Estimated by a model fitted to DFT

{"formula": "I41md NbAs(103) on I-42d CuInS2(101)", "xc": "surrogate r²SCAN+rVV10", "remark": "this method failed a lab check: work of separation", "work per unit area to separate the interface into two free surfaces [J m-2]": 0.8}
{"formula": "cubic Ag(111) on a cubic BaS(100) substrate", "xc": "surrogate r²SCAN+rVV10", "remark": "this method failed a lab check: work of separation", "work per unit area to separate the interface into two free surfaces [J m-2]": 0.7}
{"formula": "hexagonal AlN(11-20) on a trigonal Cs2PtC2(10-10) substrate", "xc": "surrogate r²SCAN+rVV10", "work per unit area to separate the interface into two free surfaces [J m-2]": 0.7}
{"formula": "cubic NdS(100) on an orthorhombic Ru2Si(001) substrate", "xc": "surrogate r²SCAN+rVV10", "work per unit area to separate the interface into two free surfaces [J m-2]": 2.4}